All values below are estimates from a machine-learned model of what the named method would give, not calculations or measurements. Some random noise has been added.

For the incremental interstitial binding energy of a cluster of one S substituted next to a vacancy in germanium after capturing the Fe interstitial (remark: all defects neutral), ML-predicted HSE06 yields 2.9 eV.
The entry for one Co atom in place of a host Ge atom immediately neighbouring one N atom in an interstitial position in germanium records the ML-predicted HSE06 binding energy (separated minus paired, all defects neutral) as 1.43 eV.
According to ML-predicted HSE06, the defect-pair binding energy (all species neutral, positive for attraction) for interstitial Co in the first coordination shell of the Mn_Si substitutional defect in Si (Fd-3m) equals about 2.4 eV.
Within ML-predicted HSE06, the pair binding energy (neutral charge states, negative if unbound) for a pair of adjacent defects in Ge (Fd-3m) comprising an extra H atom between lattice sites and substitutional Zr on the Ge site comes to 1.82 eV.
System: the Sb_Si substitutional defect directly beside the Ru_Ge substitutional defect in SiGe, ordered as zinc blende (the real alloy is random); functional: ML-predicted HSE06; defect binding energy (pair and separate parts all uncharged, positive means bound): about 1.49 eV.
Based on ML-predicted HSE06, the complex binding energy (sum of the two neutral formation energies minus that of the neutral pair) for a single Ca atom replacing Si adjacent to an interstitial Al atom in SiGe, ordered as zinc blende (the real alloy is random) is estimated at 2.6 eV.
Evaluating the neutral-pair binding energy for the first-neighbour pair formed by Cu at an interstitial site and a single Pd interstitial in Si (Fd-3m) with ML-predicted HSE06 gives 0.7 eV.
Modelling a dopant-vacancy complex of composition Be2C2V in Si (Fd-3m) with ML-predicted HSE06, one finds that the full dissociation energy (cost of separating the cluster into a vacancy and individual dopants, all neutral) is 3.88 eV.
